Estimated by a model fitted to DFT

crystal  space group  system  theory  remark  result
wurtzite BeO  P63mc  Ga on O's site next to interstitial O  ML-predicted HSE06  shallow levels aren't counted  transition level above valence band (+5/+3) 0.26 eV
wurtzite GaN  -  complex of an Ag atom occupying a Ga site and As on the N site  ML-estimated HSE06  shallow levels aren't counted  transition level for +3/+2 relative to the VBM 0.11 eV
monoclinic HfO2  -  P on Hf's site next to Y on Hf's site  surrogate HSE06  shallow levels aren't counted  location of ε(0/-2) above the valence band edge 4.3 eV
monoclinic ZrO2  -  Sc at a site normally held by Zr and K on the Zr sublattice side by side  estimated HSE06  shallow levels aren't counted  -1/-2 ionization level above the VBM 1.29 eV
diamond cubic Si  Fd-3m  Zn on Si's site next to interstitial N  ML-HSE06  shallow levels aren't counted  ε(0/-1) above the valence band maximum 0.48 eV
anatase TiO2  -  substitutional Li on the Ti sublattice beside substitutional Al on the Ti sublattice  surrogate HSE06  shallow levels aren't counted  energy of the +1/0 transition above the valence band top 0.82 eV
2H-WSe2  -  Mg on W's site next to interstitial Cl  ML-estimated HSE06  shallow levels aren't counted  transition level above valence band (+1/0) 0.16 eV
HfZrO4  Pc  As on O's site next to Y on Hf's site, an ordered alloy  ML-predicted HSE06  shallow levels aren't counted  ε(+2/0) referenced to the valence band edge 2.37 eV